ML estimates for known or invented materials (not first-principles results):

ML-DFT (r2SCAN) run on Ni₂In₂ZnMnCa₂ (space group Cm) finished: C11 = 95 GPa
ML-hybrid DFT (HSE06) run on Ca3Sc3TaSi2O14 (space group P21/m) finished: estimated smallest direct gap = 5.8 eV
ML-r2SCAN shifted to the HSE06 gap run on Zn₂BaH₆ (space group C2/c) finished: index of refraction for c-polarized light (589 nm) = 2.0
ML-DFT (r2SCAN) run on CrPd₃Mn₂ (space group Cmmm) finished: longitudinal sound velocity = 5.0 km s⁻¹